Estimated by a model fitted to DFT

{"compound": "rock-salt NiO(100)/tetragonal LaCuOS(001) stack", "method": "ML-predicted r2SCAN+rVV10", "ideal work of separation (W_sep) [J/m2]": 1.36}
{"compound": "Ba(110) on top of rutile-structured GeO2(100)", "method": "ML-predicted r2SCAN+rVV10", "remark": "this method failed a lab check: a work of adhesion's change between two substrates", "separation work [J/m2]": 2.09}
{"compound": "monoclinic Hf2Te(001)/AuCu3-type TmIn3(110) stack", "method": "ML-predicted r2SCAN+rVV10", "ideal work of separation (W_sep) [J/m2]": 1.23}
{"compound": "Fm-3m RbBr(100) on I4/mmm Ca4Sb2O(001)", "method": "ML-predicted r2SCAN+rVV10", "ideal work of separation (W_sep) [J/m2]": 0.56}
{"compound": "P-6m2 WC(10-10) on I41md TaAs(001)", "method": "ML-predicted r2SCAN+rVV10", "ideal work of separation (W_sep) [J/m2]": 5.11}
{"compound": "Ir(001) on top of Ni2B(101)", "method": "ML-predicted r2SCAN+rVV10", "remark": "this method has passed no lab check, and failed one on pairs that react", "separation work [J/m2]": 4.94}
{"compound": "Co(0001) on top of Sr-terminated SrMoO3(001)", "method": "ML-predicted r2SCAN+rVV10", "remark": "this method has passed no lab check, and failed one on pairs that react", "separation work [J/m2]": 1.45}
{"compound": "R-3m LiPb(01-12) on P-3m1 Li2CeP2(0001)", "method": "ML-predicted r2SCAN+rVV10", "remark": "this method failed a lab check: work of separation", "ideal work of separation (W_sep) [J/m2]": 0.68}